Surrogate-model predictions

antiferrodistortive strontium titanium oxide, Ga–vacancy defect pair (GaTi–VO) by surrogate HSE06 -> association energy for (Ga_Ti-V_O)^•• formed from Ga_Ti^× + V_O^•• (positive = bound) 0.33 eV